Machine-learning estimates, not calculations

Task: estimate the ML-predicted r²SCAN+rVV10 result for tetragonal W5Si3(100) on orthorhombic Nb3B4(001).
Answer: ideal work of separation 3 J/m^2

Task: estimate the ML-predicted r²SCAN+rVV10 result for P6/mmm TaB2(10-11) on Fm-3m NaBr(110) (remark: this method failed a lab check: work of separation).
Answer: ideal work of separation 0.6 J/m^2